Predictions of a model fitted to DFT for known or invented materials (not first-principles results):

ML-DFT-r2SCAN gives the NbFe2 (013) surface (Immm) a surface energy σ of 2.66 J/m².
ML-DFT-HSE06 predicts that Pt(Zn) in Zn3Cd2Te5 (I-4m2) (remark: further charges may be stable) has a transition level ε(+/0) measured from the VBM of 0.08 eV.
ML-r²SCAN+rVV10 gives C10H8IN3O2 (P-1) an effective mass of electrons of 6.5 m_e.
ML-DFT-r2SCAN predicts that neutral V(Y) in Y6Cu7Zn16 (Fm-3m) (μ_Y at the Y-rich limit) has a defect formation energy of 2.48 eV.
ML-r²SCAN+rVV10 predicts that Cu2AuSbO6 (Ibca) has an estimated band gap E_g of 0.91 eV.
ML-DFT-r2SCAN gives Rb2Cr5O13 (I4mm) a bulk modulus B of 28.8 GPa.
ML-r²SCAN+rVV10 predicts that BL CoC2N2S2 (remark: this method failed a lab check) has an interfacial work of separation of 0.219 J/m².
ML-DFT-r2SCAN gives Mg2Ag7Al2 (P3m1) an E_f of -0.07 eV/atom.